{"formula": "Ca2AgAlO5", "sg": "Ima2", "case": "at 300 K", "xc": "ML-r2SCAN meta-GGA", "phonon thermal conductivity parallel to c [W/m-K]": 3.35}
{"formula": "Zr2SiO6", "sg": "C2", "case": "evaluated at temperature T = 300 K", "xc": "ML-r2SCAN meta-GGA", "phonon thermal conductivity parallel to c [W/m-K]": 4.7}
{"formula": "MnSr6O8", "sg": "I-4", "case": "evaluated at temperature T = 300 K", "xc": "ML-r²SCAN+U", "phonon thermal conductivity parallel to c [W/m-K]": 4.0}
{"formula": "ZnMgSeS", "sg": "R3m", "case": "at 300 K", "xc": "ML-r2SCAN meta-GGA", "phonon thermal conductivity parallel to c [W/m-K]": 13.7}
{"formula": "Mg2MnAsO6", "sg": "P1", "case": "at 300 K", "xc": "ML-r²SCAN+U", "phonon thermal conductivity parallel to c [W/m-K]": 12.3}
{"formula": "Hf2Al2O5S2", "sg": "I4/mmm", "case": "evaluated at temperature T = 300 K", "xc": "ML-r2SCAN meta-GGA", "phonon thermal conductivity parallel to c [W/m-K]": 7.0}
{"formula": "FeY4O7", "sg": "C2/m", "case": "evaluated at temperature T = 300 K", "xc": "ML-r2SCAN meta-GGA", "phonon thermal conductivity parallel to c [W/m-K]": 3.00}
{"formula": "Ga2TeSClF", "sg": "P222", "case": "evaluated at temperature T = 300 K", "xc": "ML-r2SCAN meta-GGA", "phonon thermal conductivity parallel to c [W/m-K]": 1.37}
{"formula": "Bi2Si3O9", "sg": "P63/m", "case": "evaluated at temperature T = 300 K", "xc": "ML-r2SCAN meta-GGA", "phonon thermal conductivity parallel to c [W/m-K]": 3.15}
{"formula": "Ra4SbAsO", "sg": "I4mm", "case": "evaluated at temperature T = 300 K", "xc": "ML-r²SCAN+rVV10", "phonon thermal conductivity parallel to c [W/m-K]": 0.62}
{"formula": "CoZrN2", "sg": "P3121", "case": "evaluated at temperature T = 300 K", "xc": "ML-r2SCAN meta-GGA", "phonon thermal conductivity parallel to c [W/m-K]": 11.3}
{"formula": "SiAs2Se4", "sg": "Pccm", "case": "evaluated at temperature T = 300 K", "xc": "ML-r2SCAN meta-GGA", "phonon thermal conductivity parallel to c [W/m-K]": 0.94}
{"formula": "Li2PtF6", "sg": "P42/mnm", "case": "at 300 K", "xc": "ML-r2SCAN meta-GGA", "phonon thermal conductivity parallel to c [W/m-K]": 3.30}
{"formula": "Fe2Se3S", "sg": "Pm", "case": "evaluated at temperature T = 300 K", "xc": "ML-r2SCAN meta-GGA", "phonon thermal conductivity parallel to c [W/m-K]": 22.7}
{"formula": "NaZnF3", "sg": "Cmcm", "case": "at 300 K", "xc": "ML-r2SCAN meta-GGA", "phonon thermal conductivity parallel to c [W/m-K]": 2.86}
{"formula": "CaSrB4C4", "sg": "R3m", "case": "evaluated at temperature T = 300 K", "xc": "ML-r2SCAN meta-GGA", "phonon thermal conductivity parallel to c [W/m-K]": 14.4}
{"formula": "BeNa2SiSe4", "sg": "P-1", "case": "evaluated at temperature T = 300 K", "xc": "ML-r²SCAN+rVV10", "phonon thermal conductivity parallel to c [W/m-K]": 0.84}
{"formula": "SnPbS3", "sg": "Pnma", "case": "evaluated at temperature T = 300 K", "xc": "ML-r²SCAN+rVV10", "phonon thermal conductivity parallel to c [W/m-K]": 0.91}
{"formula": "NiGeO3", "sg": "C2/c", "case": "at 300 K", "xc": "ML-r²SCAN+U", "phonon thermal conductivity parallel to c [W/m-K]": 16.2}
{"formula": "ScNiAsO6", "sg": "P-31c", "case": "evaluated at temperature T = 300 K", "xc": "ML-r²SCAN+U", "phonon thermal conductivity parallel to c [W/m-K]": 9.5}
{"formula": "Ca2Sn4Se3S3", "sg": "Pnma", "case": "at 300 K", "xc": "ML-r²SCAN+rVV10", "phonon thermal conductivity parallel to c [W/m-K]": 0.80}
{"formula": "BeNi2V2O8", "sg": "I41/acd", "case": "at 300 K", "xc": "ML-r²SCAN+U", "phonon thermal conductivity parallel to c [W/m-K]": 8.7}
{"formula": "CdNa4P2", "sg": "R-3m", "case": "evaluated at temperature T = 300 K", "xc": "ML-r²SCAN+rVV10", "phonon thermal conductivity parallel to c [W/m-K]": 2.48}
{"formula": "SrCaZnP2", "sg": "Cmc21", "case": "at 300 K", "xc": "ML-r2SCAN meta-GGA", "phonon thermal conductivity parallel to c [W/m-K]": 2.34}